Estimates, from a fitted model

# ML-estimated formation enthalpy [eV per atom]; ML-estimated incompressibility [GPa]
Ag2TiS3 (C2/c), -0.75 55
AlZn3, -0.06 78
PdNa2Br4 (P4/mmm), -1.3 15
Fe2CaS4 (Pnma), -1.0 46
Rb3K4Ag9Co2S10, -0.70 33
YHO2 (Fm-3m), -2.9 100
CuGe2 (I4/mmm), 0.04 90
SrRbCl3, -2.6 22